non-crystalline Al-doped GeO₂ (12 cation % Al)
functional: ML-r²SCAN+rVV10
remark: a learned potential made the glass
E: 48 GPa

amorphous Si18Al13Se69
functional: ML-r²SCAN+rVV10
remark: a learned potential made the glass
E: 17 GPa

amorphous In41Ga26Ge23Sn10 oxide
functional: ML-r²SCAN+rVV10
remark: a learned potential made the glass
E: 103 GPa

amorphous Fe65Si11B16Zr8
functional: ML-DFT-r2SCAN
remark: a learned potential made the glass; the modulus is about 15% above a fully relaxed glass's
E: 160 GPa

non-crystalline Ba-P-B-Y-O (cation ratio Ba:P:B:Y = 62:20:14:4)
functional: ML-r²SCAN+rVV10
remark: a learned potential made the glass
E: 41 GPa

amorphous As4Se86S10
functional: ML-r²SCAN+rVV10
remark: a learned potential made the glass
E: 11 GPa

non-crystalline IGTO (Sn:Ga:In = 48:38:14)
functional: ML-r²SCAN+rVV10
remark: a learned potential made the glass
E: 127 GPa

amorphous Si44B30C18H8 at 2.255 g/cm³
functional: ML-r²SCAN+rVV10
remark: a learned potential made the glass
E: 146 GPa

non-crystalline Hf₂₀Sc₈.₆La₇.₇Al₄.₅O₃₅.₆N₂₃.₇
functional: ML-r²SCAN+rVV10
remark: a learned potential made the glass
E: 131 GPa

non-crystalline B-Si-Y-O (cation ratio B:Si:Y = 66:28:6)
functional: ML-r²SCAN+rVV10
remark: a learned potential made the glass
E: 38 GPa

non-crystalline La-Hf-Zn-Pb-O (cation ratio La:Hf:Zn:Pb = 53:30:9:8)
functional: ML-r²SCAN+rVV10
remark: a learned potential made the glass
E: 88 GPa

amorphous iron-zirconium-molybdenum-boron (62 at.% Fe, 9 at.% Zr, 7 at.% Mo and 22 at.% B)
functional: ML-DFT-r2SCAN
remark: a learned potential made the glass; the modulus is about 15% above a fully relaxed glass's
E: 163 GPa

amorphous Cr69Ca17Si14 oxide
functional: ML-r²SCAN+rVV10
remark: a learned potential made the glass
E: 46 GPa

non-crystalline Si-Hf-Zn-In-O (cation ratio Si:Hf:Zn:In = 63:16:16:5)
functional: ML-r²SCAN+rVV10
remark: a learned potential made the glass
E: 75 GPa

amorphous Fe86Ti14
functional: ML-DFT-r2SCAN
remark: a learned potential made the glass; the modulus is about 15% above a fully relaxed glass's
E: 137 GPa

non-crystalline Mg/Si-doped In₂O₃ (7 cation % Mg and 6 cation % Si)
functional: ML-r²SCAN+rVV10
remark: a learned potential made the glass
E: 107 GPa